Predictions of a model fitted to DFT for known or invented materials

Compound; Space group; Theory; Predicted bandgap energy [eV]
triclinic H12C9N4O; P-1; ML-HSE; 4.07
rhombohedral As1 Li4 Sb3 Sr4; R3m; ML-HSE; 1.43